{"formula": "ordered In₀.₇₅Ga₁.₂₅O₃", "sg": "Ia-3d, no. 230", "case": "Al interstitial defect", "xc": "an ML model of the study of a defect (r2SCAN, against HSE06's band edges)", "remark": "further charges may be stable", "formation energy of the defect with the Fermi level at mid-gap, under growth conditions that favour it [eV]": -0.93}
{"formula": "As₂CoNiScZr", "sg": "R3m, no. 160", "case": "Co antisite on the Ni site, in the growth that favours it most", "xc": "ML-r2SCAN+rVV10 with HSE06 band edges", "remark": "further charges may be stable", "midgap formation energy [eV]": 0.09}
{"formula": "KNbO₆Te", "sg": "P312, no. 149", "case": "O self-interstitial, in the growth that favours it most", "xc": "ML-r2SCAN with HSE06 band edges", "remark": "further charges may be stable", "midgap formation energy [eV]": 2.10}
{"formula": "TlDyS2", "sg": "R-3m", "case": "Sb on S's site", "xc": "an ML model of the study of a defect (r2SCAN, against HSE06's band edges)", "remark": "further charges may be stable", "formation energy of the defect with the Fermi level at mid-gap, under growth conditions that favour it [eV]": 1.49}
{"formula": "CdP2", "sg": "P43212", "case": "Mn on P's site", "xc": "an ML model of the study of a defect (r2SCAN, against HSE06's band edges)", "remark": "further charges may be stable", "formation energy of the defect with the Fermi level at mid-gap, under growth conditions that favour it [eV]": 2.27}
{"formula": "Rb2ZnSiO4", "sg": "F-43m", "case": "Sr on Rb's site", "xc": "an ML model of the study of a defect (r2SCAN, against HSE06's band edges, with one trapped carrier's self-interaction removed)", "remark": "further charges may be stable", "formation energy of the defect with the Fermi level at mid-gap, under growth conditions that favour it [eV]": 0.28}
{"formula": "BeSe₂Zn", "sg": "Pna2₁, no. 33", "case": "Se self-interstitial, in the growth that favours it most", "xc": "ML-r2SCAN with HSE06 band edges", "remark": "further charges may be stable", "midgap formation energy [eV]": 2.90}
{"formula": "ordered Cd₀.₂Zn₀.₈Se", "sg": "R3m, no. 160", "case": "Al atom occupying a Zn lattice site, in the growth that favours it most", "xc": "ML-r2SCAN with HSE06 band edges", "remark": "further charges may be stable", "midgap formation energy [eV]": -0.29}
{"formula": "AgCu₄I₅", "sg": "I-4, no. 82", "case": "H interstitial defect", "xc": "an ML model of the study of a defect (r2SCAN, against HSE06's band edges)", "remark": "further charges may be stable", "formation energy of the defect with the Fermi level at mid-gap, under growth conditions that favour it [eV]": 1.38}
{"formula": "Y4Al4O11", "sg": "P1", "case": "Cr on Al's site", "xc": "an ML model of the study of a defect (r2SCAN, against HSE06's band edges, with one trapped carrier's self-interaction removed)", "remark": "further charges may be stable", "formation energy of the defect with the Fermi level at mid-gap, under growth conditions that favour it [eV]": 1.26}
{"formula": "MgP₂", "sg": "P-1, no. 2", "case": "As atom occupying a P lattice site, in the growth that favours it most", "xc": "ML-r2SCAN with HSE06 band edges", "remark": "further charges may be stable", "midgap formation energy [eV]": 0.09}
{"formula": "CaLi₂S₂", "sg": "P-3m1, no. 164", "case": "Li antisite on the Ca site, in the growth that favours it most", "xc": "ML-r2SCAN+rVV10 with HSE06 band edges", "remark": "further charges may be stable", "midgap formation energy [eV]": 0.09}